Machine-learning estimates, not calculations

According to ML-r2SCAN+rVV10, a Pr2O2Te(103) (I4/mmm)/RbHoS2(10-14) (R-3m) stack has a W_sep of 1.07 J m-2.
At the ML-r2SCAN+rVV10 level, a TaSe3(10-1) (P2_1/m)/Mo3Ga(111) (Pm-3n) stack shows a W_sep of 2.18 J m-2.
According to ML-r2SCAN+rVV10, an YP(100) (Fm-3m)/InP(100) (F-43m) stack (remark: this method failed a lab check: work of separation) has a W_sep of 1.32 J m-2.
At the ML-r2SCAN+rVV10 level, a ZnTe(111)B (F-43m)/Sb2Te2Se(0001) (R-3m) stack shows a W_sep of 0.27 J m-2.
At the ML-r2SCAN+rVV10 level, a Mo3Si(111) (Pm-3n)/KNdS2(0001) (R-3m) stack (remark: this method failed a lab check: work of separation) shows a W_sep of 0.61 J m-2.
At the ML-r2SCAN+rVV10 level, Fm-3m VH2(111) on Cmcm Zr3AlN(001) shows a W_sep of 2.45 J m-2.
According to ML-r2SCAN+rVV10, a Cu(111) (Fm-3m)/AuSn(10-11) (P6_3/mmc) stack has a W_sep of 2.31 J m-2.
At the ML-r2SCAN+rVV10 level, Al(111) deposited on TaN-terminated Ta2N(11−21) (ε-Fe2N structure) (remark: this method has passed no lab check, and failed one on pairs that react) shows a W_sep of 3.05 J m-2.
At the ML-r2SCAN+rVV10 level, a MgCu2(110) (Fd-3m)/Ca3AsN(100) (Pnma) stack (remark: this method failed a lab check: work of separation) shows a W_sep of 2.09 J m-2.
According to ML-r2SCAN+rVV10, a PtGe(011) (Pnma)/PbZrO3(011) (Pbam) stack (remark: this method failed a lab check: work of separation) has a W_sep of 1.26 J m-2.
At the ML-r2SCAN+rVV10 level, P63/mmc Ti(0001) on P21/m TiS3(001) (remark: this method failed a lab check: work of separation) shows a W_sep of 3.99 J m-2.
At the ML-r2SCAN+rVV10 level, a CuMnAs(001) (P4/nmm)/RbI(110) (Fm-3m) stack (remark: this method failed a lab check: work of separation) shows a W_sep of 0.47 J m-2.
At the ML-r2SCAN+rVV10 level, P6/mmm ThNi2(10-11) on Fd-3m HfW2(110) shows a W_sep of 4.23 J m-2.
According to ML-r2SCAN+rVV10, a NbN(100) (Fm-3m)/MnPt(001) (P4/mmm) stack has a W_sep of 2.75 J m-2.
At the ML-r2SCAN+rVV10 level, Au(001) deposited on LaPO4(001) (monazite structure) (remark: this method failed a lab check: a work of adhesion's change between two substrates) shows a W_sep of 0.67 J m-2.
At the ML-r2SCAN+rVV10 level, a MgSe2(100) (Pa-3)/SnF4(001) (I4/mmm) stack shows a W_sep of 0.22 J m-2.
At the ML-r2SCAN+rVV10 level, Sr(111) deposited on V-terminated V2AlC(0001) (211 MAX structure) (remark: this method has passed no lab check, and failed one on pairs that react) shows a W_sep of 1.9 J m-2.
According to ML-r2SCAN+rVV10, a Pd4S(110) (P-42_1c)/YGa2(0001) (P6/mmm) stack has a W_sep of 3.97 J m-2.
At the ML-r2SCAN+rVV10 level, a Co2MnGe(110) (Fm-3m)/Sr2TiO4(001) (I4/mmm) stack (remark: this method failed a lab check: work of separation) shows a W_sep of 1.3 J m-2.
At the ML-r2SCAN+rVV10 level, a Rh(111) (Fm-3m)/Pd(100) (Fm-3m) stack shows a W_sep of 4.04 J m-2.
At the ML-r2SCAN+rVV10 level, Cr(110) on B2O3(01−11) (trigonal boria structure) (remark: this method failed a lab check: a work of adhesion's change between two substrates) shows a W_sep of 1.06 J m-2.
At the ML-r2SCAN+rVV10 level, P63/mmc Tm(0001) on Pnma IrSi(101) shows a W_sep of 4.02 J m-2.
At the ML-r2SCAN+rVV10 level, P63/mmc InGaO3(0001) on Fdd2 PtF4(110) shows a W_sep of 1.73 J m-2.
At the ML-r2SCAN+rVV10 level, an Au(100) (Fm-3m)/Ni3Ge(110) (Pm-3m) stack shows a W_sep of 3.3 J m-2.